amorphous In₀.₅₆Hf₀.₂₅Sr₀.₁Mg₀.₀₉O₁.₅₃ | ML-r2SCAN+rVV10 (remark: a learned potential made the glass) | E: 108 GPa
amorphous Sb39Zr11Se50 | ML-r2SCAN+rVV10 (remark: a learned potential made the glass) | E: 25.6 GPa